ML estimates for possibly hypothetical materials.

Calculations on Nb8SiPd2RuRh4 (Immm) with ML-r²SCAN yield a Young's modulus of 213 GPa. With ML-r²SCAN, we obtain for La8ZnGa2 (C2/m) a Young's modulus of 34.1 GPa. Calculations on Hf6Mg5Sc10V9Os30 (P4mm) with ML-PBEsol yield a Young's modulus of 291 GPa. With ML-r2SCAN+rVV10, we obtain for C9H13Cl2CuN3 (P-1) a Young's modulus of 16.4 GPa.